(010) SiSe surface (space group P21/c)
functional: ML-r²SCAN+rVV10
E_vac − E_VBM: 4.97 eV

CdSSe (81.25% Se)–Al0.375Ga0.625As0.4375Sb0.5625 heterointerface grown on GaSb(110)
functional: ML-HSE06 + spin-orbit coupling
remark: this method failed a lab check
VBO (CdS0.1875Se0.8125 − Al0.375Ga0.625As0.4375Sb0.5625): -1.28 eV

NbFe5Mg4 (space group P4/mmm)
functional: ML-r2SCAN
Drude plasma energy ħΩ_p: 3.01 eV

amorphous Si77Nb16Al7 oxide
functional: ML-r²SCAN+rVV10
remark: a learned potential made the glass
mass density (ρ): 2.55 g/cm³